Rough figures, taken from calculations and perturbed at random.

Applied to the interface between In0.25Ga0.75N and the GaN(0001) substrate, approximate r2SCAN gives the valence band step from GaN to In0.25Ga0.75N as about 0.5 eV.
In the case of an yttrium-for-aluminum substitution complexed with a vacancy on the nitrogen sublattice in w-aluminum nitride, the (+3/+2) defect level above the top of the valence band from approximate HSE06 is 0.76 eV.
[approximate HSE06] The 3D migration barrier for C migration by the interstitial mechanism in Cu2O (Pn-3m, cuprite, charge 0) (remark: In r2SCAN the search met a form with two or more host atoms on other elements' sites, 1.3 eV under the path's top) is about 2.51 eV.
If approximate HSE06 is used for N on O's site next to interstitial Cu in monoclinic HfO2 (P21/c), the resulting metastable (+4/+3) defect level above the top of the valence band is about 1.4 eV.
With the approximate r2SCAN functional, the E_mig within the (0 1 0) plane for helium hopping between interstitial positions in ordered ferroelectric HZO (q = 0) works out to about 1.62 eV.
Evaluating the Schottky barrier height for electrons for rhombohedral RbTmS2(10-11) contacted by cubic LaRh2(110) (remark: this method failed a lab check: a barrier's change between two metals on one substrate; 4f levels left out) with approximate r2SCAN+rVV10 with HSE06 band edges gives 0.54 eV.
We consider a carbon-for-oxygen substitution complexed with a zirconium-for-indium substitution in cubic indium oxide (remark: C_O–Zr_In(+7) may not be converged), for which the approximate r2SCAN metastable (+7/+6) defect level above the top of the valence band is about 0.43 eV.
The table lists the approximate HSE06 (0/-3) defect level below the bottom of the conduction band for P on Si's site next to a vacancy of Si in HfSiO4 (I41/amd) (remark: P_Si–v_Si(-3) may not be converged; P_Si–v_Si can rearrange into a lower defect) as 4.65 eV.
Approximate r2SCAN predicts the (0/-2) defect level above the top of the valence band for a germanium-for-lanthanum substitution complexed with a vacancy on the lanthanum sublattice in hexagonal lanthanum oxide (remark: the host may rearrange around Ge_La–v_La(0); Ge_La–v_La can rearrange into a lower defect) to be about 0.36 eV.
We consider the Si0.75Ge0.25/Si(001) heterostructure with an interfacial Ge or Si atom replaced by Be (impurity sheet density 0.84×10¹⁴ cm⁻²) (remark: the alloy is an ordered stand-in), for which the approximate r2SCAN dopant energy at the interface relative to that in bulk Si0.75Ge0.25 is about 0.06 eV.
